Surrogate-model predictions

| Formula | Space group | Case | Method | Pairing energy (> 0 is attractive) for Ta(Zr)^{×} + Ti(Zr)′′ → (Ta(Zr)–Ti(Zr))′′ [eV] |
|---|---|---|---|---|
| monoclinic ZrO2 | P21/c | Ta on Zr's site next to Ti on Zr's site | ML-predicted hybrid DFT (HSE06) | 0.06 |